Values estimated by a neural network for real and hypothetical materials (not calculations).

- melt-quenched amorphous Si$_{20.4}$Ca$_{15.4}$Zr$_{2.7}$O$_{61.5}$: ML-r²SCAN+rVV10 (remark: a learned potential made the glass) density 2.91 g/cm³
- melt-quenched amorphous Sn$_{24.5}$Sr$_{13.2}$O$_{62.3}$: ML-r²SCAN+rVV10 (remark: a learned potential made the glass) density 5.75 g/cm³
- melt-quenched amorphous Si$_{19.3}$Ti$_{14}$O$_{66.7}$: ML-r²SCAN+rVV10 (remark: a learned potential made the glass) density 2.73 g/cm³
- melt-quenched amorphous Ba$_{28.8}$Ge$_{14.2}$O$_{57.1}$: ML-r²SCAN+rVV10 (remark: a learned potential made the glass) density 5.28 g/cm³